# Surrogate-model predictions for known or invented materials (not first-principles results)

BaMgInGa (Pmmm) was studied in ML-r2SCAN, where its colour CIELAB (L*) equals 84.0.
Y4Co2Sn5 (P2/m) was studied in ML-r2SCAN, where its colour CIELAB (L*) equals 77.6.
HoMg2Zn9 (P63/mmc) was studied in ML-r2SCAN, where its colour CIELAB (L*) equals 86.2.
Within ML-r2SCAN, La2CoAg4Al3 (P-4m2) is found to have a colour CIELAB (L*) of 81.3.
CY2Sn9 (P4/mmm) was studied in ML-r2SCAN, where its colour CIELAB (L*) equals 88.6.
Within ML-r2SCAN, Pd2AgAl8 (Fm-3m) is found to have a colour CIELAB (L*) of 83.0.
Within ML-r2SCAN, Nd2Y6Ni19Sn2Rh3 (P3m1) is found to have a colour CIELAB (L*) of 80.6.
Within ML-r2SCAN, Ba4Zn6InGa3Ni2 (P4/mmm) is found to have a colour CIELAB (L*) of 78.5.